Estimated by a model fitted to DFT

Calculations on the hexagonal yttrium diboride (10-11)/monoclinic Nb2Se(001) interface with surrogate r2SCAN+rVV10 yield an ideal work of separation of 1.66 J m⁻².
Calculations on the orthorhombic molybdenum digermanide (100)/cubic thorium dioxide (111) interface with surrogate r2SCAN+rVV10 (remark: this method failed a lab check: work of separation) yield an ideal work of separation of 0.69 J m⁻².
Calculations on the tetragonal ditantalum boride (001)/hexagonal tungsten mononitride (10-10) interface with surrogate r2SCAN+rVV10 yield an ideal work of separation of 4.2 J m⁻².
Calculations on the tetragonal Ta4N5(001)/cubic calcium oxide (100) interface with surrogate r2SCAN+rVV10 (remark: this method failed a lab check: work of separation) yield an ideal work of separation of 1.54 J m⁻².
With surrogate r2SCAN+rVV10, we obtain for Pnma Ni2Si(001) on R-3m CdCl2(0001) (remark: this method failed a lab check: work of separation) an ideal work of separation of 0.42 J m⁻².
Calculations on the rhombohedral indium fluoride (10-14)/monoclinic scandium tantalate (110) interface with surrogate r2SCAN+rVV10 yield an ideal work of separation of 2.32 J m⁻².
Calculations on the hexagonal zinc oxide (10-10)/orthorhombic OsAs2(010) interface with surrogate r2SCAN+rVV10 yield an ideal work of separation of 1.27 J m⁻².
Calculations on the tetragonal Ti3Ge(101)/orthorhombic magnesium germanium nitride (010) interface with surrogate r2SCAN+rVV10 (remark: this method failed a lab check: work of separation) yield an ideal work of separation of 3.2 J m⁻².
With surrogate r2SCAN+rVV10, we obtain for the hafnium oxide (210) [Pca21]/rhombohedral indium fluoride (01-12) interface an ideal work of separation of 1.63 J m⁻².
With surrogate r2SCAN+rVV10, we obtain for the tetragonal dihafnium silicide (211)/tetragonal indium(001) interface an ideal work of separation of 2.15 J m⁻².
Calculations on the monoclinic Pt3Si(11-1)/cubic SrPd2(111) interface with surrogate r2SCAN+rVV10 yield an ideal work of separation of 2.83 J m⁻².
Calculations on potassium(110) on top of indium tantalate (010) with surrogate r2SCAN+rVV10 (remark: this method failed a lab check: a work of adhesion's change between two substrates) yield an ideal work of separation of 1.25 J m⁻².
Calculations on P63/mmc Hf2S(0001) on Fm-3m Al(100) with surrogate r2SCAN+rVV10 yield an ideal work of separation of 3.65 J m⁻².
With surrogate r2SCAN+rVV10, we obtain for Pb(111) on CaSnO3(001) (orthorhombic perovskite structure) (remark: this method failed a lab check: a work of adhesion's change between two substrates) an ideal work of separation of 0.82 J m⁻².
Calculations on AgMg(110) on top of beryllium oxide (11−20) with surrogate r2SCAN+rVV10 (remark: this method failed a lab check: a work of adhesion's change between two substrates) yield an ideal work of separation of 0.53 J m⁻².
Calculations on the cubic Ti3AlC(100)/tetragonal diplatinum silicide (112) interface with surrogate r2SCAN+rVV10 yield an ideal work of separation of 3.55 J m⁻².
With surrogate r2SCAN+rVV10, we obtain for I4/mcm Ni2B(110) on Fm-3m Li2S(111) (remark: this method failed a lab check: work of separation) an ideal work of separation of 1.74 J m⁻².
With surrogate r2SCAN+rVV10, we obtain for the cubic magnesium stannide (110)/silica(100) [P41212] interface an ideal work of separation of 2.64 J m⁻².
With surrogate r2SCAN+rVV10, we obtain for Pm-3m CoAl(100) on Fm-3m CaSe(100) (remark: this method failed a lab check: work of separation) an ideal work of separation of 2.09 J m⁻².
Calculations on Fm-3m HfB12(100) on Fm-3m ZrC(100) with surrogate r2SCAN+rVV10 yield an ideal work of separation of 3.17 J m⁻².
Calculations on the cubic molybdenum(100)/cubic lanthanum monotelluride (100) interface with surrogate r2SCAN+rVV10 yield an ideal work of separation of 2.53 J m⁻².
Calculations on the hexagonal Ti2GaN(0001)/cubic lanthanum(111) interface with surrogate r2SCAN+rVV10 yield an ideal work of separation of 2.87 J m⁻².
With surrogate r2SCAN+rVV10, we obtain for the trigonal platinum disulfide (0001)/orthorhombic zinc germanium nitride (100) interface an ideal work of separation of 0.69 J m⁻².
With surrogate r2SCAN+rVV10, we obtain for the tetragonal hafnium silicate (110)/orthorhombic lead chloride (100) interface an ideal work of separation of 0.59 J m⁻².